| formula | space group | theory | bulk modulus [GPa] |
|---|---|---|---|
| Zr3Al5Cu | #160 | ML-r2SCAN meta-GGA | 121 |
| NaIrO2 | #194 | ML-r2SCAN meta-GGA | 145 |
| Ti2WB4 | #44 | ML-r2SCAN meta-GGA | 282 |
| SrZr4(AsO4)6 | Pc | ML-r2SCAN meta-GGA | 46.8 |